| Formula | Space group | System | Method | Remark | Result |
|---|---|---|---|---|---|
| MgZrBi2 | R-3m, rhombohedral | - | ML-r²SCAN+rVV10 | - | predicted E_g 0.00 eV |
| Sr2HfSe4 | Pbam, orthorhombic | - | ML-r²SCAN | without LO-TO splitting | highest-frequency Γ mode without LO–TO splitting 216 cm^-1 |
| MgRuIrSn | F-43m, cubic | - | ML-r²SCAN | - | predicted E_g 0.00 eV |
| BaCaPt4Bi2 | R-3m, rhombohedral | - | ML-r²SCAN+rVV10 | - | enthalpy of formation -0.64 eV per atom |
| BaRu2Zr | Pnma | - | ML-r²SCAN | - | enthalpy of formation -0.08 eV per atom |
| BaWO4 | I41/a, tetragonal | - | ML-HSE06 | - | predicted E_g 6.46 eV |
| Si–La–Al–O–N glass (23.2 at.% Si, 14.5 at.% La, 1.6 at.% Al, 41.3 at.% O and 19.4 at.% N) | - | - | ML-r²SCAN | a learned potential made the glass | predicted band gap including tail states 3.28 eV |
| ZrRu on amorphous HfSiO4 | - | - | ML-r²SCAN | a learned potential made the glass | rigid work of separation 2.30 J m-2 |
| Ag2GeTe2S | P42/mcm, tetragonal | V_S^0 defect, S-rich conditions | ML-r²SCAN+rVV10 | - | defect formation energy 1.52 eV |
| Ba16Te8S7O | C2/m, monoclinic | temperature: 300 K | ML-r²SCAN+rVV10 | - | phonon thermal conductivity of the isotopically pure crystal 1.87 W m⁻¹ K⁻¹ |
| La2TcN3 | Immm, orthorhombic | (1 1 4)-oriented surface | ML-r²SCAN | - | work function 2.94 eV |
| 1L MoSSe (Se side down)/TiS2 interface | - | - | ML-r²SCAN+rVV10 | - | unrelaxed W_sep 0.30 J m-2 |
| SrGeV2MoO11 | Cc | - | ML-r²SCAN | - | predicted E_g 2.75 eV |
| In11Al20IrO48 | F222, orthorhombic | - | ML-r²SCAN | - | enthalpy of formation -2.67 eV per atom |
| Cs(111) on BaS3(001) | - | - | ML-r²SCAN+rVV10 | this method failed a lab check | work of separation per unit area 1.26 J m-2 |
| Al | Fm-3m | dilute La solute | ML-r²SCAN | - | solution energy relative to the elemental solute 0.45 eV |
| Ru | P63/mmc, hexagonal | dilute Au solute | ML-r²SCAN | - | solution energy relative to the elemental solute 1.45 eV |
| Dy3Ru2In3 | P-62m, hexagonal | - | ML-r²SCAN | 4f levels left out | predicted E_g 0.00 eV |
| junction between InAs and In0.25Al0.75As0.8125Sb0.1875 on a (001) InAs substrate | - | - | ML-HSE06+SOC | this method failed a lab check | ΔE_v (InAs relative to In0.25Al0.75As0.8125Sb0.1875) 0.00 eV |
| RbRh(SO4)2 | C2/m, monoclinic | - | ML-HSE06 | - | predicted E_g 3.48 eV |
| P4/mmm TiAl(110) on Pnma CaSc2O4(001) | - | - | ML-r²SCAN+rVV10 with HSE06 band edges | this method failed a lab check | n-type barrier height 1.13 eV |
| Ca8MnP13Ru3Au | P2/m, monoclinic | - | ML-r²SCAN | - | G-modulus 48.7 GPa |
| BaSrCrRuO6 | P63mc, hexagonal | (21-30)-oriented surface | ML-r²SCAN | - | ionization energy 4.38 eV |
| Ti3BeB4W | Amm2, orthorhombic | (1 3 0)-oriented surface | ML-r²SCAN | - | work function 4.43 eV |
| Zr4C3Bi | P63/mmc, hexagonal | - | ML-r²SCAN | - | ρ(300 K) 23.4 uOhm cm |
| MgSeO3 | Pnma, orthorhombic | F_O defect | ML-r²SCAN with HSE06 band edges | further charges may be stable | E(+/0) - E_VBM 2.44 eV |
| I4/mmm TiAl3(001) on P63mc GaN(11-20), fit 2 | - | - | ML-r²SCAN+rVV10 | this method failed a lab check | work of separation per unit area 2.96 J m-2 |
| BiVInN | P63mc, hexagonal | - | ML-HSE06 | - | predicted E_g 0.00 eV |
| MnAs2S4 (2L) | - | - | ML-r²SCAN+rVV10 | this method failed a lab check | separation energy per unit area 0.299 J m-2 |
| AgGeS glass (atomic ratio Ag:Ge:S = 72:20:8) | - | - | ML-r²SCAN+rVV10 | a learned potential made the glass | Young's modulus 53 GPa |
| GeSiS glass (atomic ratio Ge:Si:S = 24:11:65) | - | - | ML-r²SCAN with HSE06's shift | a learned potential made the glass; this method failed a lab check | predicted Tauc band gap 2.29 eV |
| P6422 TaSi2(10-11) on R-3c LaAlO3(0001), fit 3 | - | - | ML-r²SCAN+rVV10 | this method failed a lab check | work of separation per unit area 1.29 J m-2 |